Estimates, from a fitted model

Columns: ML-estimated electrical resistivity [μΩ cm]; ML-estimated thermal expansion coefficient [10⁻⁶/K]; ML-estimated modulus of elasticity [GPa]; ML-estimated heat of formation [eV per atom]
CaCr2Sb2 = 62, 15.3, 61, -0.42
MgAsPd6Pt3 = 30, 12.2, 154, -0.32
TbIr4P12 = 330, 6.6, 244, -0.77
EuMgPt (Pnma) = 48, 15.7, 70, -0.84
PrRh2Al2 = 37, 10.1, 108, -0.90
LuAl = 53, 14.3, 100, -0.45
YbIr2Pb = 35, 10.5, 123, -0.42
NaAu = 12, 36.1, 38.4, -0.28
NaAl0.9Ga0.1Si (P4/nmm) = 1800, 21.9, 53, -0.20
VMgGa = 90, 14.0, 134, -0.18
ScMn6P6 = 160, 13.1, 231, -0.71
BaNiIn3 = 38, 17.0, 70, -0.43
Er4Be2Fe2Si5 = 150, 10.5, 184, -0.69
PrPt2Ga2C = 110, 10.1, 156, -0.75
Ta4P4.6S0.048O0.432 = 160, 7.4, 256, -0.98
TiC0.873Zn0.097 = 44, 8.9, 365, -0.89
Ti3Si2Ge (P63/mmc) = 47, 10.1, 234, -0.74
Sn4Sb3 = 38, 16.7, 65, -0.08
Cu0.91Ge0.09 = 9, 17.1, 132, -0.02
Ca0.7Cd0.3Ag1.86As2 (I4/mmm) = 53, 19.9, 68, -0.35
Si3Ni7 (Pnma) = 34, 13.0, 200, -0.47
EuFe2P4 = 350, 11.9, 184, -0.76
Zn2Rh = 17, 13.2, 138, -0.40
CsMn2Ge2 = 340, 21.9, 53, -0.19